Properties predicted by machine learning (not calculations):

ML-r²SCAN run on (101)-oriented melilite-type CoBa2Si2O7 surface finished: ionization energy = 3.75 eV
ML-r²SCAN+rVV10 run on Cu2AgAsO4 [No. 2] finished: predicted band gap = 0.10 eV
an ML model of the study of a defect (r²SCAN, against HSE06's band edges) run on Cu2HgSnS4 [I-42m], interstitial Cl (remark: further charges may be stable) finished: defect's formation energy in mid-gap, under the growth that favours it = 2.65 eV
ML-r²SCAN+rVV10 with HSE06 band edges run on Cu2SnTe3(010) [Imm2]/HfSiO4(100) [I4_1/amd] contact (remark: this method failed a lab check) finished: electron barrier = 2.89 eV
ML-r²SCAN+D4 run on Dy2Lu3Br10 [P63/mmc], (0001) surface finished: surface energy = 0.10 J/m2
ML-r²SCAN with HSE06 band edges run on LaNbO4 [I41/a], F on O's site (remark: further charges may be stable) finished: transition level above valence band (+1/0) = 4.35 eV
ML-HSE06 run on SnMgLiP2 [No. 19], substitutional S impurity at the Sn site (SSn) (remark: further charges may be stable) finished: transition level above valence band (+1/0) = 0.58 eV
ML-r²SCAN and r²SCAN+rVV10 run on YRbGeS4 [No. 4] finished: static permittivity = 9.0
ML-r²SCAN+rVV10 run on I4/mmm HfH2(112) on P63/mmc Tl(10-11) (remark: this method failed a lab check) finished: work of separation = 1.53 J/m²
ML-HSE06 run on SnCaF6 [No. 148], substitutional N impurity at the Sn site (NSn) (remark: further charges may be stable) finished: transition level above valence band (+1/0) = 3.12 eV
ML-r²SCAN run on GaLi2W [No. 123] finished: predicted band gap = 0.00 eV
ML-r²SCAN+rVV10 run on R-3m RbLuS2(10-14) on Fm-3m Cu(111) (remark: this method failed a lab check) finished: work of separation = 1.13 J/m²
ML-r²SCAN run on Rb2O2F6 [No. 1] finished: mean electron mass = 6.5 m_e
ML-HSE06 run on (10-11)-oriented MgNa2Ge surface [No. 194], from the bulk band edges finished: ionization energy = 2.66 eV
ML-r²SCAN run on Al4RhRa [No. 63] finished: plasma frequency = 4.15 eV
ML-r²SCAN run on (0001)-oriented PdAu surface [No. 166] finished: adsorption energy of OH by r2SCAN = 1.02 eV
ML-r²SCAN with HSE06 band edges run on Pr5Si2O17S3F [No. 2], missing F atom (VF), growth conditions most conducive to defect formation (remark: further charges may be stable) finished: formation energy with Fermi level in mid gap = 0.71 eV
ML-r²SCAN+rVV10 run on K3MoOSe4H [No. 31] finished: mean electron mass = 2.17 m_e
ML-r²SCAN+rVV10 with HSE06 band edges run on RbAu(110) [Pm-3m] on a BaO2(110) [I4/mmm] substrate finished: valence offset (film less substrate) = 2.18 eV
ML-r²SCAN run on (120)-oriented Sr9Al3Si3Au2 surface [No. 31] finished: work function = 2.62 eV
ML-HSE06 run on (111)-oriented Ag2SO4 surface [No. 70], from the bulk band edges finished: ionization energy = 6.54 eV
ML-r²SCAN run on amorphous niobium bismuth oxide (Bi/(Nb+Bi) = 0.24) (remark: a learned potential made the glass) finished: static dielectric constant = 26.4
ML-r²SCAN+rVV10 run on Bi2NiGd6 [No. 189] finished: bulk modulus = 59 GPa
ML-HSE06 run on KLiMnCO7P [No. 4] finished: predicted band gap = 3.18 eV
ML-r²SCAN+rVV10 run on Zn2SiTe4 [No. 111] finished: mean lattice thermal conductivity with one isotope of each element at 300 K by the Boltzmann equation in r2SCAN = 6.0 W/(m K)
ML-r²SCAN run on BiPtSr2N [No. 123], neutral missing N atom (VN), nitrogen chemical potential at its upper limit finished: defect formation energy = 1.88 eV
an ML model of a dielectric-dependent hybrid with spin–orbit coupling run on SrHfO3/BaHf0.75Sn0.25O3 on LaGa0.75Sc0.25O3(001) (remark: this method failed a lab check) finished: electron barrier from the first layer into the second = -0.15 eV
ML-HSE06 run on CoSmSi3 [No. 107] (remark: 4f levels left out) finished: predicted band gap = 0.00 eV
ML-r²SCAN with HSE06 band edges run on Zr3Au on Si(110) (remark: this method failed a lab check) finished: electron barrier = 0.33 eV
ML-RPBE run on Zr5Ni5Cu2Au8 [P2/c], (010) surface finished: adsorption energy of OH by RPBE = -0.92 eV
ML-r²SCAN run on (110)-oriented RhPd2CrGd2 surface [No. 123] finished: work function = 3.53 eV
ML-r²SCAN run on face-centered tetragonal In, La at infinite dilution finished: heat of solution from its element = -1.88 eV